The numbers that follow are not calculations or measurements: all are machine-learned estimates of what the specified method would give. Some random noise has been added.

The short answer is that the ML-estimated HSE06 E_bind for neutral defects (energy cost of separating the pair) for Ruᵢ-Hfᵢ in ZrSiO₄ (I4₁/amd) is 1.6 eV.
We report the ML-estimated HSE06 association energy for neutral pair from neutral constituents (positive means attraction) for the complex formed by a substitutional oxygen impurity and a niobium interstitial defect in diamond cubic silicon (Fd-3m, cubic) as 2.2 eV.
Entry for Ta on Ge's site next to Y on Si's site in zinc-blende SiGe (F-43m, an ordered alloy): ML-estimated HSE06 binding energy (positive if they attract) (between neutral defects) = about 3.0 eV.
ML-estimated r2SCAN+rVV10 interfacial work of separation for Ti-ended aluminium diboride-structured TiB2 (0001) covered first with 9.5 C atoms per square nanometre and then with TiN (001) (remark: this method has passed no lab check, and failed one on pairs that react): 2.1 J m-2.
For Ni (001)/X2 oxyorthosilicate-structured Y2SiO5 (001) with 6.2e14 P atoms per square centimetre between film and substrate (remark: this method failed a lab check: a work of adhesion's change between two substrates), the ML-estimated r2SCAN+rVV10 work of separation (relaxed, with the impurity staying on whichever surface gives the lower energy) is 1.1 J m-2.
Our ML-estimated r2SCAN estimate of the minimum segregation energy (interface minus semiconductor interior, at the most favourable site) for Ga at a site normally held by Ge at the interface of VRh on Ge (100) (remark: an idealized interface) is -0.7 eV.
The incremental interstitial binding energy obtained with ML-estimated HSE06 for diamond cubic elemental silicon (Fd-3m, #227) containing Ti at an interstitial site attached to a vacancy decorated with three In on adjacent substitutional sites (remark: all defects neutral) is 1.60 eV.
When interstitial C next to interstitial O in diamond-cubic Ge (Fd-3m) is treated with ML-estimated HSE06, the pair binding energy (> 0 is attractive) for neutral defects is about 0.8 eV.
The ML-estimated r2SCAN value of the impurity-modified work of separation for a layer of Tl (0001) on a substrate of Fe2P-structured Pd2Si (0001) with a sheet density of 9.0e14 N atoms per cm² sandwiched between them (remark: not checked against measurements) is 0.7 J m-2.
The relaxed separation work for the Mo (110)/TaN (001) (rock salt type) interface after the addition of 2.1 atoms of H per square nanometre (remark: this method has passed no lab check, and failed one on pairs that react), according to ML-estimated r2SCAN+rVV10, is 3.4 J m-2.
The ML-estimated HSE06 prediction for the binding energy for neutral pair from neutral constituents (positive = bound) of the O vacancy paired with the F interstitial in magnesium monoxide is 8.37 eV.
In ML-estimated r2SCAN, the interfacial dopant segregation energy associated with HfGe on Si (111) with B on the Si sublattice at the interface (remark: an idealized interface) is -1.0 eV.
For the Zn-W pair (Zn_Ge–W_i) in zinc-blende SiGe (modeled as an ordered alloy), the ML-estimated HSE06 binding energy (neutral pair from neutral constituents, positive = bound) is about 1.6 eV.
Result for Mg on a host lattice site placed at the CuTe (relaxed from COD 1526237)-on-Si (110) interface (remark: an idealized interface), ML-estimated r2SCAN level, segregation energy per atom (most stable interface position minus a position inside the semiconductor): -3.3 eV.
If ML-estimated HSE06 is used for an adsorbed vanadium atom and an adsorbed Zr atom in adjacent positions in the single-layer WS2 lattice, the resulting pair stabilization energy (energy saved by combining two neutral defects into a neutral complex) is 2.3 eV.
ML-estimated HSE06 predicts the E_bind for neutral pair from neutral constituents (positive if bound) for a Mn interstitial defect complexed with a Nb substitutional in elemental silicon to be 1.6 eV.
The ML-estimated r2SCAN number for the relaxed work of separation (impurity left on the energetically preferred surface) of a layer of Al (111) on a substrate of CrB-structured VB (101) with 4.4 atoms/nm² of F sandwiched between them (remark: not checked against measurements) is 2.52 J m-2.
Turning to an Ag interstitial defect complexed with a Nb interstitial defect in Si-I, the ML-estimated HSE06 binding energy (positive if they attract) (between neutral defects) amounts to 0.6 eV.
